compound, method, remark, ΔE_form [eV per atom]
hafnium germanium oxynitride glass (Hf0.69Ge0.31O1.607N0.262), ML-r2SCAN+rVV10, a learned potential made the glass, -2.84
amorphous Co62Fe24Ta14, ML-DFT (r2SCAN), a learned potential made the glass, 0.06